Crystal  Space group  Method  r2SCAN-calculated average linear thermal expansivity at T = 300 K [ppm/K]
Cu$_4$Zn  I4/m, no. 87  ML-r2SCAN, quasi-harmonic to first order  16.0
Mn$_2$Tb$_3$Zr$_3$  Immm, no. 71  ML-r2SCAN, quasi-harmonic to first order  9.9